Surrogate-model predictions

At the ML-estimated r2SCAN+rVV10 level, P63/mmc Os(0001) on Pm-3m KTaO3(100) (remark: this method failed a lab check: work of separation) shows a work of separation (WoS) of 0.61 J/m².
At the ML-estimated r2SCAN+rVV10 level, Fd-3m MgCu2(111) on Cmcm NiB(010) shows a work of separation (WoS) of 2.96 J/m².
At the ML-estimated r2SCAN+rVV10 level, the Zr(0001) (P6_3/mmc)/ZnSe(110) (F-43m) interface (remark: this method failed a lab check: work of separation) shows a work of separation (WoS) of 2.33 J/m².
According to ML-estimated r2SCAN+rVV10, the SrSn2As2(0001) (R-3m)/Hf2Ge(101) (I4/mcm) interface has a work of separation (WoS) of 1.4 J/m².
According to ML-estimated r2SCAN+rVV10, Ca(111)/Ni2B(112) (remark: this method has passed no lab check, and failed one on pairs that react) has an interfacial cleavage energy of 3.09 J/m².
According to ML-estimated r2SCAN+rVV10, the Pt2Ge(10-10) (P-62m)/Be(10-10) (P6_3/mmc) interface has a work of separation (WoS) of 4.13 J/m².
According to ML-estimated r2SCAN+rVV10, the MnAl(001) (P4/mmm)/Mo2B(211) (I4/mcm) interface has a work of separation (WoS) of 4.34 J/m².
According to ML-estimated r2SCAN+rVV10, the Co2AlSi2(11-20) (P-3m1)/YSi2(103) (I4_1/amd) interface has a work of separation (WoS) of 2.2 J/m².